Crystal; Space group; Functional; Zero-point vibrational energy [meV/atom]
monoclinic PuTeO₄; P2₁/c; ML-r²SCAN; 58.5
tetragonal BaAc₂H₈; I4mm; ML-r²SCAN; 123
orthorhombic BeBrCl; Ibam; ML-r²SCAN+rVV10; 49.7
rhombohedral CaY₂SnO₆; R3̄; ML-r²SCAN; 60.3
rhombohedral AcZnPO; R3̄m; ML-r²SCAN; 39.1
orthorhombic Ca₂LaTaN₄; Pmn2₁; ML-r²SCAN; 60.9
LaAlBr6; P-1; ML-r²SCAN; 24.0
monoclinic Pb₂V₅O₁₂; P2/c; ML-r²SCAN; 68.5
Gd2Y4Hg2PbO12; C2; ML-r²SCAN; 51.1
trigonal CsAg₃Se₂; P3̄m1; ML-r²SCAN+rVV10; 18.2
monoclinic Ba₆Hf₂Mn₆NiO₂₆; Cm; ML-r²SCAN+U; 64.4
tetragonal Hf₄Co₈Si₇Ge; I4/mmm; ML-r²SCAN; 47.4
monoclinic Zn(HPO₄)₂; P2₁/c; ML-r²SCAN; 128
orthorhombic ScAgTeSe; Cmm2; ML-r²SCAN+rVV10; 22.8
Rb3NiH5; P4/mbm; ML-r²SCAN; 101
HfGe2; Cmcm; ML-r²SCAN; 28.8
cubic Gd₄Ge₃Se₁₂; I4̄3d; ML-r²SCAN; 25.3
cubic Cs₂TeBr₆; Fm3̄m; ML-r²SCAN+rVV10; 15.8
cubic Os₃ZnC; Pm3̄m; ML-r²SCAN; 44.9
orthorhombic Hf₃O₄; Pbam; ML-r²SCAN; 59.9
orthorhombic Ca₃AlF₉; Pnma; ML-r²SCAN; 54.7
PaOsAl2; Fm-3m; ML-r²SCAN+rVV10; 32.6
tetragonal Cs₃PdH₅; P4/mbm; ML-r²SCAN; 95
rhombohedral Be₂HfO₄; R3̄; ML-r²SCAN; 92